# Neural-network predictions for materials that may not exist (not simulated directly)

When Rb2Po (Fm-3m) is calculated with ML-hybrid DFT (HSE06), the predicted spin-orbit-corrected direct band-gap energy is 1.59 eV. We ran ML-hybrid DFT (HSE06) on K2BaSnS4 (I-42m) and found that its predicted spin-orbit-corrected direct band-gap energy is 3.64 eV. When potassium hexachlorotantalate(V) (C2/c) is calculated with ML-r²SCAN+rVV10, the predicted spin-orbit-corrected direct band-gap energy is 3.07 eV. When SrSn2P2 (R-3m) is calculated with ML-hybrid DFT (HSE06), the predicted spin-orbit-corrected direct band-gap energy is 0.51 eV. We ran ML-hybrid DFT (HSE06) on Li3Ba2PaS6 (C2/m) and found that its predicted spin-orbit-corrected direct band-gap energy is 3.08 eV. We ran ML-hybrid DFT (HSE06) on Sb2P3Te9 (P21/c) and found that its predicted spin-orbit-corrected direct band-gap energy is 1.12 eV. We ran ML-r²SCAN+rVV10 on In3ScSb4 (P-43m) and found that its predicted spin-orbit-corrected direct band-gap energy is 0.79 eV. When Al4TlIn3Cu4S12O4 (P1) is calculated with ML-DFT (r2SCAN), the predicted spin-orbit-corrected direct band-gap energy is 0.49 eV. When ordered LiBaSb0.5P0.5 (P-6m2) is calculated with ML-r²SCAN+rVV10, the predicted spin-orbit-corrected direct band-gap energy is 1.01 eV. When Nb2TlP4I6Br9 (Immm) is calculated with ML-hybrid DFT (HSE06), the predicted spin-orbit-corrected direct band-gap energy is 2.02 eV. We ran ML-hybrid DFT (HSE06) on K2AuCl (P21/m) and found that its predicted spin-orbit-corrected direct band-gap energy is 1.34 eV. We ran ML-hybrid DFT (HSE06) on RbMgNbO4 (Pna21) and found that its predicted spin-orbit-corrected direct band-gap energy is 6.20 eV. We ran ML-GW (G0W0 from r²SCAN) on NiZnTe2 (I-4) and found that its predicted spin-orbit-corrected direct band-gap energy is 1.02 eV. When KSbBrF3 (Pbca) is calculated with ML-hybrid DFT (HSE06), the predicted spin-orbit-corrected direct band-gap energy is 5.04 eV. We ran ML-hybrid DFT (HSE06) on Sr4SiSe2 (P21212) and found that its predicted spin-orbit-corrected direct band-gap energy is 1.11 eV. When C12H14Cl4P2Pt (P-1) is calculated with ML-r²SCAN+rVV10, the predicted spin-orbit-corrected direct band-gap energy is 2.82 eV. We ran ML-hybrid DFT (HSE06) on Cu2ZnHfTe4 (P-42m) and found that its predicted spin-orbit-corrected direct band-gap energy is 2.06 eV. When Ba12Sr12Os2N15Cl9 (P-3) is calculated with ML-r²SCAN+rVV10, the predicted spin-orbit-corrected direct band-gap energy is 0.52 eV. We ran ML-r²SCAN+rVV10 on V2P3Br6Cl9O5 (Pnma) and found that its predicted spin-orbit-corrected direct band-gap energy is 1.64 eV. We ran ML-hybrid DFT (HSE06) on Os3Ag6BiN9Se (Immm) and found that its predicted spin-orbit-corrected direct band-gap energy is 1.01 eV. When Sc4Ga4WO15 (P2/c) is calculated with ML-GW (G0W0 from r²SCAN), the predicted spin-orbit-corrected direct band-gap energy is 5.09 eV. We ran ML-hybrid DFT (HSE06) on Li4TlAcO6 (C2) and found that its predicted spin-orbit-corrected direct band-gap energy is 3.16 eV. We ran ML-r²SCAN+rVV10 on K2PbIn2I6 (C2/m) and found that its predicted spin-orbit-corrected direct band-gap energy is 2.02 eV. We ran ML-r²SCAN+rVV10 on Cs2RbTaS4 (I-42m) and found that its predicted spin-orbit-corrected direct band-gap energy is 2.94 eV. When ordered RbIn0.5Al0.5Sn2 (P21) is calculated with ML-GW (G0W0 from r²SCAN), the predicted spin-orbit-corrected direct band-gap energy is 1.02 eV. When La3SbO7 (Cmcm) is calculated with ML-hybrid DFT (HSE06), the predicted spin-orbit-corrected direct band-gap energy is 4.94 eV. We ran ML-r²SCAN+rVV10 on Ba3Al2Bi4 (R3m) and found that its predicted spin-orbit-corrected direct band-gap energy is 0.20 eV. When CsLi2SbSe4 (R-3) is calculated with ML-hybrid DFT (HSE06), the predicted spin-orbit-corrected direct band-gap energy is 2.37 eV. We ran ML-DFT (r2SCAN) on NaLiZrSeS2 (Cmcm) and found that its predicted spin-orbit-corrected direct band-gap energy is 1.27 eV. When BaIn3Sn4F18 (P-1) is calculated with ML-r²SCAN+rVV10, the predicted spin-orbit-corrected direct band-gap energy is 1.61 eV. We ran ML-hybrid DFT (HSE06) on Cu2InSbS4 (P1) and found that its predicted spin-orbit-corrected direct band-gap energy is 1.52 eV. When Pa6Sn2PbO18 (C222) is calculated with ML-hybrid DFT (HSE06), the predicted spin-orbit-corrected direct band-gap energy is 2.44 eV.